Estimated by a model fitted to DFT

Calculations on P63/mmc PdTe(0001) on P42/mnm MgF2(100) with ML-r2SCAN+rVV10 (remark: this method failed a lab check: work of separation) yield a work of separation of 0.23 J/m².

Calculations on Pnma Sn2S3(001) on Pnma BaSi2O5(100) with ML-r2SCAN+rVV10 yield a work of separation of 0.26 J/m².

Calculations on Ag3Sn(100) on top of BiTaO4(100) with ML-r2SCAN+rVV10 (remark: this method failed a lab check: work of separation) yield a work of separation of 0.96 J/m².

Calculations on CuS(0001) on top of Mg2Sn(111) with ML-r2SCAN+rVV10 (remark: this method failed a lab check: work of separation) yield a work of separation of 1.25 J/m².

With ML-r2SCAN+rVV10, we obtain for Nb3B4(001) on top of MoSi2(001) a work of separation of 4.81 J/m².

With ML-r2SCAN+rVV10, we obtain for Fm-3m DyH2(111) on P42/mnm CoGa3(100) a work of separation of 1.83 J/m².

Calculations on Pmmn Cu3Sn(100) on P-3m1 TiTe2(0001) with ML-r2SCAN+rVV10 yield a work of separation of 0.79 J/m².

Calculations on Ir3Ge7(100) on top of LiH(100) with ML-r2SCAN+rVV10 (remark: this method failed a lab check: work of separation) yield a work of separation of 1 J/m².

Calculations on MnSe(100) on top of CaZnF4(001) with ML-r2SCAN+rVV10 yield a work of separation of 1.09 J/m².

With ML-r2SCAN+rVV10, we obtain for V2AlC(0001) on top of BaPd(010) a work of separation of 1.82 J/m².

Calculations on Pnma TiSi(001) on I4/mmm TiGa3(101) with ML-r2SCAN+rVV10 yield a work of separation of 2.83 J/m².

With ML-r2SCAN+rVV10, we obtain for Nb3Sn(100) on top of YScO3(100) (remark: this method failed a lab check: work of separation) a work of separation of 1.82 J/m².

Calculations on cubic ZrO2(110) on top of Tm2O3(110) with ML-r2SCAN+rVV10 yield a work of separation of 2.92 J/m².

Calculations on P4mm PbTiO3(210) on P-4m2 AlInP2(100) [zincblende (110)] with ML-r2SCAN+rVV10 yield a work of separation of 1.09 J/m².

With ML-r2SCAN+rVV10, we obtain for body-centered cubic W(110) on top of YZn(100) a work of separation of 3.83 J/m².

With ML-r2SCAN+rVV10, we obtain for LaSe(100) on top of BaSnO3(110) (remark: this method failed a lab check: work of separation) a work of separation of 2.51 J/m².

With ML-r2SCAN+rVV10, we obtain for the KCl(110)–Ba(110) interface (remark: this method failed a lab check: a work of adhesion's change between two substrates) a work of separation of 0.41 J/m².

Calculations on ZrSiO4(100) on top of CdBr2(0001) [4H polytype] with ML-r2SCAN+rVV10 yield a work of separation of 0.22 J/m².

With ML-r2SCAN+rVV10, we obtain for Fm-3m Cu(111) on P4/mmm TaRu(110) a work of separation of 4.09 J/m².

With ML-r2SCAN+rVV10, we obtain for Ni2Ge(100) on top of ThO2(111) (remark: this method failed a lab check: work of separation) a work of separation of 1.29 J/m².

Calculations on NbSe2(0001) on top of Ti3SiC2(10-12) with ML-r2SCAN+rVV10 yield a work of separation of 1.23 J/m².

With ML-r2SCAN+rVV10, we obtain for Ni3Sn4(001) on top of Rb2HgO2(001) (remark: this method failed a lab check: work of separation) a work of separation of 0.3 J/m².

With ML-r2SCAN+rVV10, we obtain for PtSi(100) on top of TaO2(110) a work of separation of 1.71 J/m².

With ML-r2SCAN+rVV10, we obtain for RuAl(110) on MgTiO3(10−14) (ilmenite structure) (remark: this method failed a lab check: a work of adhesion's change between two substrates) a work of separation of 1.39 J/m².